Predictions of a model fitted to DFT (not calculations):

According to ML-r2SCAN meta-GGA, a-Bi0.6Mg0.35Si0.05O1.35 (remark: a learned potential made the glass) has an estimated Eg including tail states of 2.56 eV.
At the ML-r2SCAN meta-GGA level, a-Si0.47W0.28Zn0.25O2.03 (remark: a learned potential made the glass) shows a DC dielectric constant of 6.69.
At the ML-r2SCAN with HSE06's shift level, amorphous Ta53Al35La12 oxide (remark: a learned potential made the glass; this method failed a lab check) shows an estimated Tauc bandgap Eg of 4.94 eV.
At the ML-r2SCAN meta-GGA level, Mo1 Nb1 Pd3 Pt3 in Pmm2, #25 shows an elastic shear modulus of 101 GPa.
At the ML-r2SCAN+rVV10 with HSE06 band edges level, monolayer SnO on Ir(110) (remark: this method failed a lab check) shows a Schottky barrier Φn of 2.10 eV.
At the ML-HSE06 hybrid DFT level, O6 Pd1 V2 in P4_2/mnm, #136 shows an estimated electronic band gap of 1.29 eV.
At the ML-r2SCAN meta-GGA level, a VSi2 contact to H-terminated diamond(110) shows an interfacial energy of 1.31 J/m^2.
At the ML-HSE06 hybrid DFT level, In1 O6 Sc3 in Ibca, #73 shows an estimated electronic band gap of 5.06 eV.
At the ML-r2SCAN meta-GGA level, Rh3 Sb1 Te2 in Cmcm, #63 shows an elastic shear modulus of 48.8 GPa.
At the ML-r2SCAN meta-GGA level, the (01-12) surface of Cu1 Li3 S8 in R-3, #148 shows a specific surface energy of 0.29 J/m^2.
According to ML-r2SCAN+rVV10, Cl2 Pb5 Se4 in C2/m, #12 has an elastic shear modulus of 15.7 GPa.
According to ML-r2SCAN+rVV10 with HSE06 band edges, cubic NbRuSb(110)/orthorhombic CsS(101), fit 3 has a valence band step from CsS to NbRuSb of 1.51 eV.